Machine-learning estimates

With ML-r2SCAN+U, we obtain for Li<sub>5</sub>NiCd<sub>3</sub>Si<sub>3</sub>O<sub>12</sub> (P2<sub>1</sub>/m) a lowest energy among non-FM spin configurations, referenced to FM of -1 meV per magnetic atom.